{"formula": "amorphous 32.8Al2O3-42.7HfO2-19.8Nb2O5-4.6SiO2 (mol%)", "xc": "ML-r2SCAN+rVV10", "remark": "a learned potential made the glass", "formation energy [eV per atom]": -3.2}
{"formula": "ZnAl2O4(110) on top of AlSb(100), coincidence cell 2", "xc": "ML-r2SCAN+rVV10 with HSE06 band edges", "valence band offset (film relative to the substrate) [eV]": -3.7}
{"formula": "TbHg(110)/Ag2O3(010) Schottky contact, coincidence cell 2", "xc": "ML-r2SCAN+rVV10 with HSE06 band edges", "remark": "this method failed a lab check; 4f levels left out", "barrier height ΦBn [eV]": 0.2}
{"formula": "AlCd2CuS4 (101) surface", "sg": "I-42m", "case": "from the bulk band edges", "xc": "ML-r2SCAN", "ionization energy [eV]": 5.5}